# Approximate values from a learned model for known or invented materials

We ran ML-HSE06 on a (401)-oriented surface of AsH₂O₃RbSe (space group Cm) (from the bulk band edges) and found that its IP is 6.51 eV.
We ran ML-r2SCAN on Fe₂NbS₄ (space group P2₁/m) and found that its B0 is 36.6 GPa.
We ran ML-r2SCAN on Ga₂OSe₂ (space group Cc) and found that its clamped-ion dielectric permittivity ε(∞) is 5.66.
We ran ML-PBEsol on Ta₄W₅ (space group I4/mmm) and found that its estimated VBM–CBM gap is 0.00 eV.
We ran ML-PBEsol on Ga₂Ni₂Y (space group I4/mmm) and found that its estimated VBM–CBM gap is 0.00 eV.
When La₂Te₅₀Zr₂₅ (space group I-4m2) is calculated with ML-r²SCAN+rVV10, the modulus of rigidity (G) is 21.8 GPa.
When BiCl₄Fe (space group C2/m) is calculated with ML-r²SCANh, the εs is 10.4.
When an isolated O solute atom in Pt (space group Fm-3m) is calculated with ML-r2SCAN, the solution energy relative to the elemental solute is 1.28 eV.
We ran ML-r²SCAN+rVV10 with HSE06 band edges on rhombohedral ZnPdF₆(01-12) contacted by tetragonal V₃B₂(110) (remark: this method failed a lab check) and found that its ΦBn is 0.75 eV.
We ran ML-r2SCAN on GaO₅SbSr (space group C2/c) and found that its hole effective mass mp* is 3.11 m0.
When amorphous Sb22Te49Se29 is calculated with ML-r²SCAN+D3 (remark: a learned potential made the glass), the ΔEf is -0.01 eV atom⁻¹.
When AsCr₂Cu₂Hf₂S₁₁Sc (space group P2) is calculated with ML-HSE06, the estimated VBM–CBM gap is 0.97 eV.
We ran ML-r2SCAN on a-Al₀.₆₇Si₀.₃₃OxNy (N/(N+O) = 0.43) (remark: a learned potential made the glass) and found that its ε(0) is 8.7.
When amorphous B13Ge8As5Se74 is calculated with ML-r²SCAN+rVV10 (remark: a learned potential made the glass), the density is 3.97 g cm⁻³.
When Zr2MgAs (space group P21/m) is calculated with ML-r2SCAN, the formation enthalpy is -0.69 eV atom⁻¹.
When Bi₂O₅Te (space group Cmce) is calculated with ML-r²SCAN+rVV10, the me* is 0.65 m0.